La3Ga2PtMg3 in P-62m
functional: ML-r2SCAN meta-GGA
bulk modulus K: 59 GPa